ML-r2SCAN+rVV10 gives HgBeSnS4 (I-4) a ρ_calc of 4.86 g/cc.
ML-r2SCAN+rVV10 gives P-4m2 InGaAs2(001) [zincblende (100)] on I-42d CuGaS2(101), fit 2 an interfacial dipole energy of -0.42 eV.
ML-r²SCAN gives Ba2CoMg3Ge4 (P-4m2) a density of states at the Fermi level of 0.368 per eV per atom.
ML-r²SCAN gives Zn3TiSn2O9 (P-3m1) (at 300 K) a percentage contribution of four-phonon processes to the scattering of heat-carrying phonons of 15.8.
ML-r2SCAN+rVV10 and r2SCAN gives CsAs4O6Br (P6/mmm) a summed IR intensity ΣI_IR of 7159 km/mol.
ML-GGA-PBEsol predicts that NbPt5Al (No. 12) has a D(E_F) of 0.370 per eV per atom.
ML-HSE06 with spin–orbit coupling predicts that the GaAs/In0.4375Ga0.5625As0.5P0.5 heterojunction, pseudomorphic on GaAs0.5Sb0.5(001) has an estimated bandgap of GaAs of 0.67 eV.
ML-r²SCAN gives Pd2TaCs (P4/mmm) an ε_2^inter(0.5 eV) of 20.2.